Read every value below as a machine-learned estimate of what the stated method would give, not as a calculation or measurement. Some random noise has been added.

The table lists the surrogate r2SCAN relaxed separation energy per unit area for an overlayer of W(110) on YAlO3(010) (orthorhombic perovskite structure) with 2.7 atoms/nm² of C at the buried interface (remark: not checked against measurements) as 1.71 J/m².
Surrogate r2SCAN puts the segregation energy (negative when the best interface site is more stable than a site inside the semiconductor) for one Sb atom in place of a host Si atom sitting between the CaBi2 film and the Si(001) surface (remark: an idealized interface) at -1.8 eV.
The entry for a pair of adjacent defects in monoclinic ZrO2 comprising P on the O sublattice and a single Bi atom replacing O records the surrogate HSE06 association energy (energy released on pairing, with all species neutral) as 1.7 eV.
For the separation energy per unit area (after relaxation, impurity kept on the side that minimizes the energy) for the Ir(111)/rhombohedral MoB2-type MoB2(01-12) junction incorporating an amount of Cl equivalent to 0.14 ML (remark: not checked against measurements), the surrogate r2SCAN value is about 1.5 J/m².
Note that the surrogate r2SCAN best-site segregation energy for PdGe (MnP type) on Si(001) with the Li interstitial at the interface (remark: an idealized interface) is -1.0 eV.
